Surrogate-model predictions

Formula; Functional; Remark; Work of separation [J/m²]
R-3m RbTmO2(10-14) on Cc Cu2GeS3(010); surrogate r2SCAN+rVV10; -; 0.8
cubic La(100) on monoclinic NbAs2(20-1); surrogate r2SCAN+rVV10; -; 2.9
fcc Pt(111) on cubic LaPd3(111); surrogate r2SCAN+rVV10; -; 3.5
I4/mcm CoSn2(101) on P21/m TaSe3(001); surrogate r2SCAN+rVV10; -; 0.6
cubic TiIr3(100) on tetragonal Ba2CaWO6(001); surrogate r2SCAN+rVV10; this method failed a lab check: work of separation; 2.1
Pm-3m AuZn(111) on I4/mmm TiAl3(001); surrogate r2SCAN+rVV10; -; 2.9
tetragonal NbPd3(101) on trigonal SrMg2N2(10-11); surrogate r2SCAN+rVV10; this method failed a lab check: work of separation; 2.9
Pnma Co2Si(100) on Pm-3m BaMoO3(100); surrogate r2SCAN+rVV10; -; 3.1
cubic FeRh(110) on hexagonal Ti5Si3(10-10); surrogate r2SCAN+rVV10; -; 4.4
tetragonal K2PdCl4(201) on cuprite Cu2O(110); surrogate r2SCAN+rVV10; -; 0.6
bcc Li(111) on hexagonal Tc(0001); surrogate r2SCAN+rVV10; -; 2.2
tetragonal NbP(001) on rhombohedral AgInO2(01-12); surrogate r2SCAN+rVV10; this method failed a lab check: work of separation; 2.8
α-Pt2Si(112) on cubic Rb2PtCl6(110); surrogate r2SCAN+rVV10; this method failed a lab check: work of separation; 0.5
kagome CoSn(10-10) on tetragonal Sr2Nb5O9(001); surrogate r2SCAN+rVV10; -; 1.5
fcc Au(111) on wolframite InNbO4(110); surrogate r2SCAN+rVV10; this method failed a lab check: work of separation; 0.8
C15 YPt2(110) on trigonal Si3N4(10-10); surrogate r2SCAN+rVV10; this method failed a lab check: work of separation; 3.4
I4/mcm W2B(101) on P21/c MoO2(10-1); surrogate r2SCAN+rVV10; -; 3.1
cubic PtP2(100) on orthorhombic BaGeO3(001); surrogate r2SCAN+rVV10; -; 0.9
hexagonal Ti(0001) on cubic LaRu2(110); surrogate r2SCAN+rVV10; -; 4.7
fcc Co(110) on tetragonal V3B2(110); surrogate r2SCAN+rVV10; -; 4.9
cubic ScSb(100) on L10 MnPt(001); surrogate r2SCAN+rVV10; -; 3.1
cubic ZrB12(111) on α-Ga(100); surrogate r2SCAN+rVV10; -; 2.3
Pm-3m RuAl(100) on Fd-3m ZnGa2O4(100); surrogate r2SCAN+rVV10; this method failed a lab check: work of separation; 3.1
Fd-3m LiZn(100) on Pnnm OsSb2(101); surrogate r2SCAN+rVV10; this method failed a lab check: work of separation; 2